{"compound": "Te2W3S4", "space_group": "#194", "method": "ML-rev-vdW-DF2", "predicted band gap [eV]": 0.33}
{"compound": "Co2ReBe", "space_group": "#115", "method": "ML-DFT-PBEsol", "predicted band gap [eV]": 0.00}
{"compound": "MnSi2S6", "space_group": "#146", "method": "ML-r2SCAN+rVV10", "predicted band gap [eV]": 0.73}
{"compound": "Na2SrAlCl7", "space_group": "#36", "method": "ML-DFT (r2SCAN)", "predicted band gap [eV]": 5.55}